{"formula": "Co21Al2B6", "sg": "Fm-3m", "xc": "ML-r2SCAN", "Poisson ratio": 0.321}
{"formula": "Zn₆RhF₁₂ (zinc rhodium fluoride)", "sg": "R3̄, no. 148", "xc": "ML-r2SCAN", "Poisson ratio": 0.368}